Machine-learning estimates (not simulated directly).

- Cu(111)/ZrS3 monolayer contact: ML-r2SCAN+rVV10 with HSE06 band edges (remark: this method failed a lab check) electron barrier 0.2 eV
- Pb(100)/WSi2N4 monolayer contact: ML-r2SCAN+rVV10 with HSE06 band edges (remark: this method failed a lab check) electron barrier 0.8 eV
- monolayer HfS2 on Sn(100): ML-r2SCAN+rVV10 with HSE06 band edges (remark: this method failed a lab check) electron barrier 0.3 eV
- NiSi2(110)/TiS3 monolayer contact: ML-r2SCAN+rVV10 with HSE06 band edges (remark: this method failed a lab check) electron barrier 0.2 eV
- NbN(100)/WSe2 monolayer contact: ML-r2SCAN+rVV10 with HSE06 band edges (remark: this method failed a lab check) electron barrier 0.3 eV
- PtTe2/WSSe monolayer (Se side down) contact: ML-r2SCAN+rVV10 with HSE06 band edges (remark: this method failed a lab check) electron barrier 1.0 eV
- Ru(10-10)/TiS3 monolayer contact: ML-r2SCAN+rVV10 with HSE06 band edges (remark: this method failed a lab check) electron barrier 0.0 eV
- monolayer PbI2 on Nb(110): ML-r2SCAN+rVV10 with HSE06 band edges (remark: this method failed a lab check) electron barrier 1.1 eV